Estimates, from a fitted model

# ML-estimated formation enthalpy [eV/at.]; ML-estimated bulk modulus [GPa]; ML-estimated highest phonon frequency [cm⁻¹]
Ag$_7$AsO$_6$: -0.53 79 680
Ni$_{50}$Co$_{33}$In$_{17}$: -0.08 164 270
Al$_2$FePt: -0.69 185 360
Ba2RhI2F5: -2.76 33.3 500
Cs$_2$Ca$_3$I$_8$Cl$_4$: -1.75 11.5 240
Ba$_2$Au: -0.52 17.4 91
Li$_3$Ge: -0.36 31.4 430
cesium hexafluorophosphate (R$\bar{3}$): -3.01 11.4 850